A fitted model's guesses for materials that may not exist:

ML-DFT (r2SCAN) run on Cu5Ge2 [R-3m] finished: interband ε2 (5 eV) = 7.45
ML-r2SCAN and r2SCAN+rVV10 run on BaSrMgAs2 [Cmc21] finished: birefringence = 0.044